Estimates, from a fitted model

# ML-estimated formation enthalpy [eV per atom]; ML-estimated melting temperature T_m [K]; ML-estimated Debye temperature [K]; ML-estimated highest phonon frequency [cm⁻¹]
Br2O5 0.03 378 222 890
CoO6Te2 -1.20 1144 337 830
N3O8 -0.07 292 273 2000
Fe2Ga -0.13 1352 394 280
In4Rh3 -0.49 1452 281 220
Y14SeO24 -3.70 2430 502 690
I6Cl4O2 -0.26 356 119 640
Cu3Sn4 -0.06 707 256 200
Na3Ga5O9 -2.19 1518 425 760
Mn0.45Fe2.55N1.098 -0.17 1393 440 650
CsSe2 -0.80 741 122 260
Y2Zr2O7 -3.84 2538 582 780
Ba2La3PrRu2O12 -2.88 1971 349 730
Dy2Se3 -2.10 1923 235 210
Fe3PBr3 -0.60 834 199 440
LiSbF4 -2.65 597 258 580
ZrFe1.6Al0.4 -0.37 1672 407 350
Al7Rh3 -0.78 1651 499 430
Re2B -0.23 2747 439 520
AsH6C3SeO4N2 -0.49 467 257 3000
Ba2PdSnO6 -2.11 1796 419 660
ErMgZr6Be8 -0.21 1565 409 530
GdCo0.9Fe0.1O2.985 -2.60 1974 450 670
Ce2Mg2Al4S11 -1.74 1513 338 500